About these data: all values are estimated by a machine-learned model of the named method and are neither calculated nor measured. Some random noise has been added.

As for Ti(0001) on niobium monoxide-type NbO(110) with 5.3 atoms/nm² of Cl trapped beneath the film (remark: not checked against measurements), the film-substrate work of separation (including relaxation, with the impurity remaining on the surface where it is more stable) with surrogate r2SCAN comes out at 1.9 J/m2.
The relaxed separation work (lower of the values for leaving the impurity on the film or on the substrate) that surrogate r2SCAN+rVV10 assigns to the In(101)-on-TiN(110) (rock salt structure) interface carrying 2.6 B atoms per square nanometre (remark: this method has passed no lab check, and failed one on pairs that react) is 1.7 J/m².
The surrogate r2SCAN value of the relaxed separation energy per unit area for the Mo(110)/matlockite-type LaOCl(001) interface with B impurities at 9.5e14 cm⁻² (remark: not checked against measurements) is about 0.09 J/m².
If you need the relaxed work of separation (cost per unit area of detaching the film, with the impurity on the more favourable face) for the W(110)/YAlO3(010) (orthorhombic perovskite structure) stack with S at a dose of 2.7e14 cm^-2 between the layers (remark: this method failed a lab check: a work of adhesion's change between two substrates), surrogate r2SCAN+rVV10 gives 1.89 J/m2.
For a film of In(101) on HfO2(001) (tetragonal zirconia structure) with H at 13.6 atoms per nm² at the interface (remark: not checked against measurements), the surrogate r2SCAN work of separation (relaxed separated slabs minus the joined interface, per unit area, with the impurity on its preferred side) is 0.0 J/m2.
